Estimates for ideal, clean interfaces

When P63/mmc Er(10-10) on I4/mmm Ba2SnO4(001) is calculated with surrogate r2SCAN+rVV10 (remark: this method failed a lab check: work of separation), the work of separation per unit area is 1.37 J m⁻².

When a film of TiIr3(110) on NdAlO3(10-14) is calculated with surrogate r2SCAN+rVV10 (remark: this method failed a lab check: work of separation), the work of separation per unit area is 2.19 J m⁻².

When a film of cubic TaN(100) on TiSi(001) is calculated with surrogate r2SCAN+rVV10, the work of separation per unit area is 2.62 J m⁻².

We ran surrogate r2SCAN+rVV10 on a film of Ni3Se2(10-11) on PtS2(0001) (remark: this method failed a lab check: work of separation) and found that its work of separation per unit area is 0.69 J m⁻².

We ran surrogate r2SCAN+rVV10 on I4/mcm Zr2Ni(110) on Pmmn Cu3Al(100) and found that its work of separation per unit area is 3.53 J m⁻².

When a Co(0001) coating on BeO(10−10) (wurtzite type) is calculated with surrogate r2SCAN+rVV10 (remark: this method failed a lab check: a work of adhesion's change between two substrates), the interface separation energy is 0.87 J m⁻².

We ran surrogate r2SCAN+rVV10 on a film of Rh(111) on Ir2P(110) and found that its work of separation per unit area is 4.26 J m⁻².

We ran surrogate r2SCAN+rVV10 on a film of LaH2(111) on HoTl(111) and found that its work of separation per unit area is 1.5 J m⁻².

We ran surrogate r2SCAN+rVV10 on a film of Nb3Se4(10-10) on NaCl(110) (remark: this method failed a lab check: work of separation) and found that its work of separation per unit area is 0.6 J m⁻².

We ran surrogate r2SCAN+rVV10 on a film of ThTe(110) on AgI(100) (remark: this method failed a lab check: work of separation) and found that its work of separation per unit area is 0.85 J m⁻².

When a film of hexagonal NbN(10-10) on FeSe2(010) is calculated with surrogate r2SCAN+rVV10 (remark: this method failed a lab check: work of separation), the work of separation per unit area is 0.48 J m⁻².

We ran surrogate r2SCAN+rVV10 on a film of Ti2AlC(0001) on SrRuO3(010) and found that its work of separation per unit area is 5.73 J m⁻².

We ran surrogate r2SCAN+rVV10 on Ag(001) on B-ended ReB2(0001) (rhenium diboride structure) (remark: this method has passed no lab check, and failed one on pairs that react) and found that its interface separation energy is 1.79 J m⁻².

When Fm-3m Ag(111) on Imm2 Cu2GeTe3(101) is calculated with surrogate r2SCAN+rVV10, the work of separation per unit area is 1.16 J m⁻².

We ran surrogate r2SCAN+rVV10 on a film of CoSi2(110) on TiH2(112) and found that its work of separation per unit area is 2.5 J m⁻².

We ran surrogate r2SCAN+rVV10 on a film of ScAlN2(100) [wurtzite (11-20)] on RbLuO2(0001) and found that its work of separation per unit area is 0.62 J m⁻².

When a film of ZnSb2O6(100) on SiC2N4(100) is calculated with surrogate r2SCAN+rVV10, the work of separation per unit area is 1.25 J m⁻².

We ran surrogate r2SCAN+rVV10 on a film of Bi2Ir2O7(111) on Fe(111) and found that its work of separation per unit area is 2.93 J m⁻².

When Pm-3n Nb3Au(110) on F-43m CuI(110) is calculated with surrogate r2SCAN+rVV10 (remark: this method failed a lab check: work of separation), the work of separation per unit area is 2.13 J m⁻².

We ran surrogate r2SCAN+rVV10 on a film of SiC(110) [F-43m] on AgScO2(01-12) and found that its work of separation per unit area is 2.49 J m⁻².

When a film of LuS(100) on LaCuO2(01-12) is calculated with surrogate r2SCAN+rVV10 (remark: this method failed a lab check: work of separation), the work of separation per unit area is 1.29 J m⁻².

We ran surrogate r2SCAN+rVV10 on a film of Al(111) on K3Bi(10-10) (remark: this method failed a lab check: work of separation) and found that its work of separation per unit area is 0.53 J m⁻².

We ran surrogate r2SCAN+rVV10 on a film of LaVO4(010) on CdSiAs2(110) and found that its work of separation per unit area is 0.93 J m⁻².

We ran surrogate r2SCAN+rVV10 on Fm-3m Au(100) on Imma Zn2SnO4(001) [spinel (100)] (remark: this method failed a lab check: work of separation) and found that its work of separation per unit area is 1.32 J m⁻².

When C2/c YNbO4(010) on P212121 GeF2(100) is calculated with surrogate r2SCAN+rVV10, the work of separation per unit area is 0.67 J m⁻².

When Im-3m Ta(100) on I4/mmm Rb2HgO2(101) is calculated with surrogate r2SCAN+rVV10 (remark: this method failed a lab check: work of separation), the work of separation per unit area is 2.14 J m⁻².

We ran surrogate r2SCAN+rVV10 on a film of BaTiF6(10-10) on tetragonal ZrO2(001) and found that its work of separation per unit area is 1.16 J m⁻².

When a film of RhF3(01-12) on Cs2PtC2(11-20) is calculated with surrogate r2SCAN+rVV10, the work of separation per unit area is 1.4 J m⁻².

We ran surrogate r2SCAN+rVV10 on Sc(0001) on Mg-ended KMgF3(001) (cubic perovskite structure) (remark: this method failed a lab check: a work of adhesion's change between two substrates) and found that its interface separation energy is 0.9 J m⁻².

When Fd-3m LaPt2(111) on Im-3m Ta(110) is calculated with surrogate r2SCAN+rVV10, the work of separation per unit area is 3.43 J m⁻².

We ran surrogate r2SCAN+rVV10 on a film of CoSi(110) on SrMg(110) and found that its work of separation per unit area is 2.26 J m⁻².

We ran surrogate r2SCAN+rVV10 on Sr(111) on ZrN(001) (rock salt structure) (remark: this method has passed no lab check, and failed one on pairs that react) and found that its interface separation energy is 1 J m⁻².